Predictions of a model fitted to DFT for real and hypothetical materials.

Q: What does ML-r²SCAN+rVV10 with HSE06 band edges give for orthorhombic perovskite BaTiO3(100)/MnSe(100)?
A: The valence band offset ΔEv (positive if lower in the substrate) is -3.16 eV.

Q: What does ML-HSE06 give for calcium molybdenum oxide (CaMoO4) in No. 12?
A: The formation energy from the elements is -2.52 eV per atom.

Task: estimate the ML-r²SCAN+rVV10 result for BaGeF6(10-1) in No. 15.
Answer: surface energy σ 0.45 J m⁻²

Task: estimate the ML-HSE06 result for a S_F center in barium fluoride (BaF2) in No. 62 (remark: further charges may be stable).
Answer: ε(0/-1) − Ev 4.39 eV

Q: What does ML-r²SCAN give for As2Te2Se in R-3m (at 300 K)?
A: The lattice thermal conductivity κ_pure of isotopically pure material is 1.32 W/m·K.

Q: What does ML-r²SCAN give for crystalline MoNiN2 on amorphous ZrO2 with 4.5 O/nm² between them (remark: a learned potential made the glass)?
A: The work of adhesion Wad for rigid separation is 3.56 J m⁻².

Q: What does ML-r²SCAN give for a (001)-oriented surface of lanthanum scandium carbide (LaScC2) in No. 11?
A: The r²SCAN ΔE_ads(H) is -0.90 eV.

Q: What does ML-r²SCAN give for a (0001)-oriented surface of scandium zinc sulfide (Sc2ZnS) in No. 166?
A: The r²SCAN ΔE_ads(H) is -1.12 eV.